compound; space group; functional; remark; estimated band gap [eV]
trigonal Tb₄MgAlZn₃Rh₄; P3̄m1, No. 164; ML-r²SCAN; 4f levels left out; 0.00
Hf2Rh3In; P213; ML-r²SCAN; -; 0.00
monoclinic K₂SnSiS₄; P2₁/c, No. 14; ML-r²SCAN+rVV10; -; 2.74
triclinic ZrC₂N₄; P1, No. 1; ML-r²SCAN; -; 2.13